Surrogate-model predictions

4H-silicon carbide, Be in an interstitial position adjacent to F at the C position ($\mathrm{Be_{i}}$–$\mathrm{F_{C}}$) by estimated HSE06 hybrid DFT (remark: shallow levels aren't counted) → ε(0/−1) − E$_{v}$ 2.83 eV
diamond cubic silicon (Fd$\bar{3}$m), substitutional Se dopant adjacent to a substitutional Sb dopant ($\mathrm{Se_{Si}}$–$\mathrm{Sb_{Si}}$) by estimated HSE06 hybrid DFT (remark: shallow levels aren't counted) → ε(+1/0) − E$_{v}$ 1.02 eV
IGZO (InGaZnO$_{4}$) (P2/m), Na at the Zn position adjacent to Hf at the Ga position ($\mathrm{Na_{Zn}}$–$\mathrm{Hf_{Ga}}$), ordered alloy phase by ML-predicted HSE06 hybrid DFT (remark: shallow levels aren't counted) → ε(+1/0) − E$_{v}$ 0.12 eV
C (Fd-3m), Hf on C's site next to Mg on C's site by surrogate HSE06 hybrid DFT (remark: shallow levels aren't counted) → ε(−1/−2) − E$_{v}$ 5 eV
HfO2 (Pca21), Sn on Hf's site next to a vacancy of O by ML-HSE06 hybrid DFT (remark: shallow levels aren't counted) → ε(−1/−2) − E$_{v}$ 4.82 eV
disilicon dinitride oxide (Si$_{2}$N$_{2}$O) (Cmc2$_{1}$), P at the Si position adjacent to Mo at the Si position ($\mathrm{P_{Si}}$–$\mathrm{Mo_{Si}}$) by surrogate HSE06 hybrid DFT (remark: shallow levels aren't counted) → ε(0/−1) − E$_{v}$ 4.93 eV
rutile TiO2 (P42/mnm), Li on Ti's site next to interstitial H by ML-estimated HSE06 hybrid DFT (remark: shallow levels aren't counted) → ε(0/−2) − E$_{v}$ 0.82 eV
zinc blende gallium arsenide (F$\bar{4}$3m), Nb at the Ga position adjacent to antisite Ga on the As sublattice ($\mathrm{Nb_{Ga}}$–$\mathrm{Ga_{As}}$) by ML-estimated HSE06 hybrid DFT (remark: shallow levels aren't counted) → ε(−1/−2) − E$_{v}$ 1.29 eV
alpha-quartz germania, vanadium in an interstitial position adjacent to a Ge interstitial by estimated HSE06 hybrid DFT (remark: shallow levels aren't counted) → ε(+3/+1) − E$_{v}$ 2.57 eV
c-boron nitride, H in an interstitial position adjacent to Nb at the B position ($\mathrm{H_{i}}$–$\mathrm{Nb_{B}}$) by ML-estimated HSE06 hybrid DFT (remark: shallow levels aren't counted) → ε(+3/+1) − E$_{v}$ 1.75 eV
HfSiO4 (I41/amd), As on Si's site next to Ti on Si's site by surrogate HSE06 hybrid DFT (remark: shallow levels aren't counted) → ε(−2/−4) − E$_{v}$ 6.78 eV
cubic BAs (F-43m), F on As's site next to Mn on B's site by surrogate HSE06 hybrid DFT (remark: shallow levels aren't counted) → ε(0/−1) − E$_{v}$ 1.27 eV
wurtzite aluminum nitride (P6$_{3}$mc), Sn at the Al position adjacent to As at the Al position ($\mathrm{Sn_{Al}}$–$\mathrm{As_{Al}}$) by ML-HSE06 hybrid DFT (remark: shallow levels aren't counted) → ε(−1/−2) − E$_{v}$ 5.29 eV
wurtzite GaN (P63mc), C on N's site next to Ca on Ga's site by ML-estimated HSE06 hybrid DFT (remark: shallow levels aren't counted) → ε(+4/+2) − E$_{v}$ 0.62 eV
β-silicon nitride, Ti at the Si position adjacent to Sn at the Si position ($\mathrm{Ti_{Si}}$–$\mathrm{Sn_{Si}}$) by surrogate HSE06 hybrid DFT (remark: shallow levels aren't counted) → ε(−1/−2) − E$_{v}$ 4.51 eV
α-aluminum oxide (R$\bar{3}$c), Li at the Al position adjacent to Li at the Al position ($\mathrm{Li_{Al}}$–$\mathrm{Li_{Al}}$) by estimated HSE06 hybrid DFT (remark: shallow levels aren't counted) → ε(−2/−3) − E$_{v}$ 2.25 eV
cubic indium(III) oxide, H in an interstitial position adjacent to Cu at the In position ($\mathrm{H_{i}}$–$\mathrm{Cu_{In}}$) by surrogate HSE06 hybrid DFT (remark: shallow levels aren't counted) → ε(0/−1) − E$_{v}$ 1.36 eV
zinc blende gallium antimonide, Ti at the Ga position adjacent to As at the Ga position ($\mathrm{Ti_{Ga}}$–$\mathrm{As_{Ga}}$) by ML-HSE06 hybrid DFT (remark: shallow levels aren't counted) → ε(+2/+1) − E$_{v}$ 0.13 eV
HZO (HfZrO$_{4}$) (Pc), W at the Hf position adjacent to Na at the Hf position ($\mathrm{W_{Hf}}$–$\mathrm{Na_{Hf}}$), ordered alloy phase by ML-predicted HSE06 hybrid DFT (remark: shallow levels aren't counted) → ε(+1/−1) − E$_{v}$ 1.21 eV
monoclinic zirconium dioxide (P2$_{1}$/c), Re at the Zr position adjacent to C at the Zr position ($\mathrm{Re_{Zr}}$–$\mathrm{C_{Zr}}$) by ML-predicted HSE06 hybrid DFT (remark: shallow levels aren't counted) → ε(+3/+2) − E$_{v}$ 2.37 eV
rhombohedral perovskite LAO, F in an interstitial position adjacent to C in an interstitial position ($\mathrm{F_{i}}$–$\mathrm{C_{i}}$) by ML-predicted HSE06 hybrid DFT (remark: shallow levels aren't counted) → ε(+3/0) − E$_{v}$ 2.5 eV
hexagonal La2O3 (P-3m1), As on La's site next to B on La's site by surrogate HSE06 hybrid DFT (remark: shallow levels aren't counted) → ε(+4/+3) − E$_{v}$ 0.39 eV
beta-gallium(III) oxide, Be in an interstitial position adjacent to C at the Ga position ($\mathrm{Be_{i}}$–$\mathrm{C_{Ga}}$) by ML-predicted HSE06 hybrid DFT (remark: shallow levels aren't counted) → ε(+3/+1) − E$_{v}$ 3.22 eV
alpha-germanium, F in an interstitial position adjacent to a substitutional N dopant ($\mathrm{F_{i}}$–$\mathrm{N_{Ge}}$) by ML-predicted HSE06 hybrid DFT (remark: shallow levels aren't counted) → ε(0/−2) − E$_{v}$ 0.75 eV